Surrogate-model predictions for real and hypothetical materials.

When tetragonal InAg<sub>7</sub>Ge<sub>2</sub> (I4/mmm) is calculated with ML-r2SCAN, the solar absorptance of an opaque sample is 26.4 %.
When monoclinic AuBaSbO<sub>3</sub> (P2<sub>1</sub>/m) is calculated with ML-r²SCAN+rVV10, the C33 is 88 GPa.
When monoclinic Ir<sub>11</sub>Ni<sub>11</sub>Mn<sub>4</sub>Y<sub>3</sub> (C2/m) is calculated with ML-r2SCAN, the calculated density is 13.2 g cm⁻³.
When monoclinic CrY<sub>2</sub>TeO<sub>8</sub> (Cc) is calculated with ML-r2SCAN, the Curie-Weiss temperature θ<sub>CW</sub> is -10 K.